Machine-learning estimates for real and hypothetical materials

Q: What does ML-r²SCAN give for Bi and Ir on each other's sites in Bi<sub>2</sub>Ir<sub>2</sub>O<sub>7</sub> (bismuth iridate) in Fd-3m (charge: 0)?
A: The energy to exchange two nearby atoms is 2.62 eV.

Q: What does ML-r2SCAN+rVV10 give for K<sub>6</sub>H<sub>4</sub>S in P2<sub>1</sub>/m?
A: The mean electron effective mass is 0.85 m_e.

Task: estimate the ML-r2SCAN, from the Fermi surface result for GaZrGe in P1.
Answer: mean plasma frequency 4.05 eV

Q: What does ML-r²SCAN give for a (20-1)-oriented surface of Mg<sub>3</sub>Sb<sub>4</sub>S<sub>9</sub> in C2/m?
A: The surface energy is 0.22 J/m2.

Q: What does ML-r2SCAN+rVV10 with HSE06 band edges give for Fm-3m Pt(100) on F-43m AgI(100) (remark: this method failed a lab check)?
A: The electron barrier is 1.46 eV.

Task: estimate the ML-r²SCAN result for Ag<sub>4</sub>Nd<sub>2</sub>SrBa in R-3m (remark: 4f levels left out).
Answer: estimated band gap 0.00 eV

Task: estimate the ML-r²SCAN result for TlBa<sub>5</sub>As in P4/mmm.
Answer: estimated band gap 0.00 eV

Q: What does ML-r²SCAN give for Y3Pd3ZnSi2 in Amm2?
A: The bulk modulus is 111 GPa.